Approximate values from a learned model for possibly hypothetical materials:

Formula, Method, Remark, Result
In(101) on top of α-silicon nitride-type Si3N4(0001), ML-r²SCAN+rVV10, this method failed a lab check, ideal work of separation 0.99 J/m²
"amorphous germanium-silicon-tellurium (33 at.% Ge, 46 at.% Si and 21 at.% Te)", ML-r²SCAN with HSE06's shift, a learned potential made the glass; this method failed a lab check, estimated Tauc-plot optical bandgap 0.70 eV